A fitted model's guesses for materials that may not exist

ML-r2SCAN+rVV10 gives Cc Cu2SiS3(010) on Pmc21 AlInN2(010) [wurtzite (10-10)], fit 3 (remark: this method failed a lab check) a work of separation W_sep of 1.58 J m⁻².
ML-r2SCAN+rVV10 predicts that cubic Al (111) covered by rhombohedral KTbS₂ (101̄4) (remark: this method failed a lab check) has a work of separation W_sep of 0.74 J m⁻².